Surrogate-model predictions

θ-Al2O3, V_Al vacancy paired with the Al vacancy / ML-estimated HSE06 / binding energy for all-neutral constituents 1.12 eV
HfZrO4 [Pc], one Fe atom in an interstitial position and the Ti-on-Hf substitution side by side, an ordered alloy / estimated HSE06 / binding energy when E_F lies at the host's own trapped hole's level 0.47 eV